Surrogate-model predictions for known or invented materials (not calculations):

Formula; Symmetry; System; Method; Remark; Result
1L-GaSe/NbC(100) interface; -; -; ML-r2SCAN+rVV10; -; work of separation without relaxation 0.57 J/m²
orthorhombic Mo2Ru5V3; Cmcm; -; ML-r2SCAN; -; incompressibility 280 GPa
Ga2RuO5; P2/m; -; ML-r2SCAN+rVV10; without LO-TO splitting; highest phonon wavenumber at q = 0 (without LO–TO splitting) 779 cm⁻¹
(100) orthorhombic PtSbGe surface; Cmce; -; ML-r2SCAN; -; E_surf 0.79 J/m²
rhombohedral Sr2PdPt3; R-3m; -; ML-r2SCAN; -; electrical resistivity at 300 K 26.4 μΩ-cm
trigonal Na2BaS2; P-3m1; -; ML-HSE06; -; electronic contribution to the dielectric constant 3.73
Rb2Tl3In10F35; Imm2; -; ML-r2SCAN+rVV10; -; mh* 12.2 m_e
Fm-3m Rb2O(111) on C2/m Al2O3(100), fit 2; -; -; ML-r2SCAN+rVV10; this method failed a lab check; separation work 0.25 J/m²
Al2Si2O7; C2/c; interstitial Si; ML-DD-RSH-CAM; further charges may be stable; (0/-1) defect level above the top of the valence band 7.16 eV
Sr6(InO4)(InO3); Pc; (102) surface; ML-r2SCAN; -; E_surf 0.62 J/m²
amorphous SnO2–HfO2–In2O3–Ga2O3 (40 mol% SnO2, 38.8 mol% HfO2, 12.1 mol% In2O3, 9.1 mol% Ga2O3); -; -; ML-r2SCAN; a learned potential made the glass; zero-frequency dielectric constant 15.7
tetragonal MgGa2SiN4; I-42m; Co(Mg); ML-HSE06; further charges may be stable; (+1/0) defect level above the top of the valence band 1.03 eV
monoclinic CsAs2Ir3Ru4Rh3; P21/c; -; ML-r2SCAN; -; elastic shear modulus 49 GPa
amorphous Y2O3–TeO2 (62.6 mol% Y2O3, 37.4 mol% TeO2); -; -; ML-r2SCAN+rVV10; a learned potential made the glass; modulus of elasticity 91 GPa
(110) monoclinic NiPdSi2 surface; P21; -; ML-r2SCAN; -; E_surf 1.10 J/m²
KBa13CuIr4Pd; Pnma; -; ML-r2SCAN+rVV10; -; incompressibility 16.1 GPa
triclinic Sc4Cu6MnS10; P-1; -; ML-r2SCAN; -; estimated electronic band gap 1.33 eV
Pb2O3(10-1) on c-BN(100), coincidence cell 2; -; -; ML-r2SCAN+rVV10 with HSE06 band edges; -; valence band step from BN to Pb2O3 -0.03 eV
amorphous SiO2–Ta2O5 (90.7 mol% SiO2, 9.3 mol% Ta2O5); -; -; ML-HSE06; a learned potential made the glass; estimated gap with tail states 5.60 eV
monolayer MoSSe (Se side down) on Pb(100); -; -; ML-r2SCAN+rVV10; -; work of separation without relaxation 0.38 J/m²
Mg4PtAu2; R-3m; -; ML-r2SCAN; -; incompressibility 83 GPa
orthorhombic indium oxychloride; Pmmn; -; ML-r2SCAN+rVV10, quasi-harmonic to first order; -; mean linear thermal expansion coefficient at 300 K from r2SCAN 14.7 10⁻⁶/K
Ta6Cr3GeN10; P-42m; -; ML-r2SCAN; -; formation enthalpy -0.98 eV per atom
trigonal cadmium metaarsenate; P-31m; at T = 300 K; ML-r2SCAN; -; kL (no isotope scattering) 13.3 W/(m·K)